Task: estimate the ML-r²SCAN+rVV10 with HSE06 band edges result for monolayer arsenene on AuIn2(111) (remark: this method failed a lab check).
Answer: n-type Schottky barrier 0.66 eV

Q: What does ML-r²SCAN+rVV10 with HSE06 band edges give for monolayer h-BN on PdBi2 (remark: this method failed a lab check)?
A: The n-type Schottky barrier is 2.48 eV.

Q: What does ML-r²SCAN+rVV10 with HSE06 band edges give for a Mg(10-10) contact to ML Bi₂Se₃ (remark: this method failed a lab check)?
A: The n-type Schottky barrier is -0.87 eV.

Q: What does ML-r²SCAN+rVV10 with HSE06 band edges give for monolayer BiOCl on Cd(0001) (remark: this method failed a lab check)?
A: The n-type Schottky barrier is -0.36 eV.

Task: estimate the ML-r²SCAN+rVV10 with HSE06 band edges result for a TiC(100) contact to ML WSi₂N₄ (remark: this method failed a lab check).
Answer: n-type Schottky barrier 1.39 eV

Task: estimate the ML-r²SCAN+rVV10 with HSE06 band edges result for a Tl(10-10) contact to ML BiOI (remark: this method failed a lab check).
Answer: n-type Schottky barrier -0.54 eV

Q: What does ML-r²SCAN+rVV10 with HSE06 band edges give for a TiS₂ contact to ML h-BN (remark: this method failed a lab check)?
A: The n-type Schottky barrier is 3.99 eV.

Task: estimate the ML-r²SCAN+rVV10 with HSE06 band edges result for a CoSi₂(111) contact to ML phosphorene (remark: this method failed a lab check).
Answer: n-type Schottky barrier 0.56 eV

Q: What does ML-r²SCAN+rVV10 with HSE06 band edges give for an Ir(100) contact to ML PtS₂ (remark: this method failed a lab check)?
A: The n-type Schottky barrier is 1.27 eV.

Task: estimate the ML-r²SCAN+rVV10 with HSE06 band edges result for a Fe(110) contact to ML GaTe (remark: this method failed a lab check).
Answer: n-type Schottky barrier 0.63 eV

Task: estimate the ML-r²SCAN+rVV10 with HSE06 band edges result for a ZrSiS contact to ML GeSe (remark: this method failed a lab check).
Answer: n-type Schottky barrier 1.45 eV

Task: estimate the ML-r²SCAN+rVV10 with HSE06 band edges result for an Ag(111) contact to ML h-BN (remark: this method failed a lab check).
Answer: n-type Schottky barrier 2.67 eV

Task: estimate the ML-r²SCAN+rVV10 with HSE06 band edges result for a Ti₃C₂Cl₂ contact to ML MoSi₂N₄ (remark: this method failed a lab check).
Answer: n-type Schottky barrier 1.24 eV

Q: What does ML-r²SCAN+rVV10 with HSE06 band edges give for an In(001) contact to ML WSSe (Se side down) (remark: this method failed a lab check)?
A: The n-type Schottky barrier is 0.84 eV.

Q: What does ML-r²SCAN+rVV10 with HSE06 band edges give for a W(111) contact to ML WSi₂N₄ (remark: this method failed a lab check)?
A: The n-type Schottky barrier is 0.41 eV.

Task: estimate the ML-r²SCAN+rVV10 with HSE06 band edges result for monolayer ZrS3 on Al(100) (remark: this method failed a lab check).
Answer: n-type Schottky barrier 0.11 eV

Q: What does ML-r²SCAN+rVV10 with HSE06 band edges give for a Tl(0001) contact to ML antimonene (remark: this method failed a lab check)?
A: The n-type Schottky barrier is 0.55 eV.

Task: estimate the ML-r²SCAN+rVV10 with HSE06 band edges result for an IrO₂(110) contact to ML MoTe₂ (remark: this method failed a lab check).
Answer: n-type Schottky barrier 1.27 eV

Task: estimate the ML-r²SCAN+rVV10 with HSE06 band edges result for monolayer PtS2 on NbS2 (remark: this method failed a lab check).
Answer: n-type Schottky barrier 1.78 eV

Q: What does ML-r²SCAN+rVV10 with HSE06 band edges give for a TiS₂ contact to ML ZrNCl (remark: this method failed a lab check)?
A: The n-type Schottky barrier is 1.37 eV.

Task: estimate the ML-r²SCAN+rVV10 with HSE06 band edges result for a TiN(110) contact to ML Bi₂Te₃ (remark: this method failed a lab check).
Answer: n-type Schottky barrier -0.88 eV

Task: estimate the ML-r²SCAN+rVV10 with HSE06 band edges result for monolayer TiS3 on As(01-12) (remark: this method failed a lab check).
Answer: n-type Schottky barrier 0.28 eV

Task: estimate the ML-r²SCAN+rVV10 with HSE06 band edges result for a RuO₂(110) contact to ML BiOCl (remark: this method failed a lab check).
Answer: n-type Schottky barrier 0.52 eV

Q: What does ML-r²SCAN+rVV10 with HSE06 band edges give for an IrTe₂ contact to ML WSSe (Se side down) (remark: this method failed a lab check)?
A: The n-type Schottky barrier is 1.45 eV.

Q: What does ML-r²SCAN+rVV10 with HSE06 band edges give for a graphite contact to ML MoTe₂ (remark: this method failed a lab check)?
A: The n-type Schottky barrier is 0.85 eV.

Q: What does ML-r²SCAN+rVV10 with HSE06 band edges give for a TiS₂ contact to ML GaSe (remark: this method failed a lab check)?
A: The n-type Schottky barrier is 2.39 eV.

Task: estimate the ML-r²SCAN+rVV10 with HSE06 band edges result for a Ti₃C₂Cl₂ contact to ML MoSe₂ (remark: this method failed a lab check).
Answer: n-type Schottky barrier 0.82 eV

Q: What does ML-r²SCAN+rVV10 with HSE06 band edges give for a Re(10-10) contact to ML MoTe₂ (remark: this method failed a lab check)?
A: The n-type Schottky barrier is 0.69 eV.

Task: estimate the ML-r²SCAN+rVV10 with HSE06 band edges result for a PtTe contact to ML BiOCl (remark: this method failed a lab check).
Answer: n-type Schottky barrier 0.15 eV

Q: What does ML-r²SCAN+rVV10 with HSE06 band edges give for a Rh(111) contact to ML BiOBr (remark: this method failed a lab check)?
A: The n-type Schottky barrier is -0.33 eV.

Task: estimate the ML-r²SCAN+rVV10 with HSE06 band edges result for a Ru(0001) contact to ML SnSe₂ (remark: this method failed a lab check).
Answer: n-type Schottky barrier 0.31 eV

Q: What does ML-r²SCAN+rVV10 with HSE06 band edges give for a W(100) contact to ML PdSe₂ (remark: this method failed a lab check)?
A: The n-type Schottky barrier is 1.27 eV.